Machine-learning estimates, not calculations

{"compound": "hexagonal BN", "system": "Sc incorporated on the B sublattice paired with Zn incorporated on the B sublattice", "method": "ML-predicted HSE06 hybrid DFT", "pairing energy (neutral pair from neutral constituents, positive means attraction) [eV]": 0.54}